Surrogate-model predictions

Q: What does estimated r²SCAN+rVV10 give for tetragonal TiGa3(112) grown on tetragonal Fe2B(101)?
A: The work of separation is 3.3 J/m².

Task: estimate the estimated r²SCAN+rVV10 result for hexagonal Pt2Ge(11-21) grown on trigonal Ho2O2Se(01-11) (remark: this method failed a lab check: work of separation).
Answer: work of separation 1.3 J/m²